Surrogate-model predictions

When interstitial ruthenium (Ru$_\text{i}$) diffusion in zinc-blende gallium phosphide (No. 216) (charge state +1) is calculated with ML-estimated r²SCAN, the migration barrier is 0.82 eV.

When aluminum incorporated on the hafnium sublattice complexed with an oxygen interstitial in baddeleyite-type hafnium oxide is calculated with ML-estimated HSE (remark: shallow levels aren't counted), the acceptor ionization energy (0/−1) is 1.48 eV.

When fluorine incorporated on the oxygen sublattice complexed with lithium at an interstitial site in rutile (titanium dioxide) is calculated with ML-HSE, the complex binding energy for F$_\text{O}^{+1}$ + Li$_\text{i}^{+1}$ → (F$_\text{O}$–Li$_\text{i}$)$^{+2}$ (positive if bound) is -0.05 eV.

When interstitial indium (In$_\text{i}$) diffusion in wurtzite beryllium oxide (No. 186) (charge state +3) is calculated with ML-predicted r²SCAN, the migration barrier is 1.81 eV.

When beryllium incorporated on the indium sublattice complexed with calcium incorporated on the indium sublattice in bixbyite indium oxide is calculated with estimated HSE, the complex binding energy for Be$_\text{In}^{+1}$ + Ca$_\text{In}^{-1}$ → (Be$_\text{In}$–Ca$_\text{In}$)$^{0}$ (positive if bound) is 1.1 eV.

When niobium incorporated on the gallium sublattice complexed with copper at an interstitial site in alpha-gallium nitride is calculated with ML-HSE, the complex binding energy for E$_F$ at the CBM (positive if bound) is 0.97 eV.

When iron incorporated on the aluminum sublattice complexed with a missing oxygen atom in alpha-alumina is calculated with ML-HSE (remark: shallow levels aren't counted), the transition level ε(−1/−2) measured down from the CBM is 1.04 eV.

When barium incorporated on the indium sublattice complexed with chlorine at an interstitial site in cubic indium phosphide (No. 216) is calculated with ML-estimated HSE, the complex binding energy for E$_F$ at the CBM (positive if bound) is 0.14 eV.

We ran ML-estimated HSE on F on Se's site next to interstitial H in zinc-blende ZnSe (F-43m) and found that its complex binding energy for F$_\text{Se}^{+1}$ + H$_\text{i}^{-1}$ → (F$_\text{Se}$–H$_\text{i}$)$^{0}$ (positive if bound) is 1.65 eV.

We ran estimated HSE on copper incorporated on the zirconium sublattice complexed with germanium incorporated on the zirconium sublattice in HZO (HfZrO$_4$) (No. 7) (an ordered alloy) and found that its complex binding energy for Cu$_\text{Zr}^{0}$ + Ge$_\text{Zr}^{0}$ → (Cu$_\text{Zr}$–Ge$_\text{Zr}$)$^{0}$ (positive if bound) is 0.62 eV.

We ran ML-estimated r²SCAN on silicon-vacancy-assisted migration of silicon-site molybdenum in 4H-silicon carbide (No. 186) (charge state +3) and found that its migration barrier is 5.02 eV.

We ran ML-predicted HSE on Pt on Si's site next to interstitial Be in diamond cubic Si (Fd-3m) and found that its complex binding energy for neutral pair from neutral constituents (positive if bound) is 1.22 eV.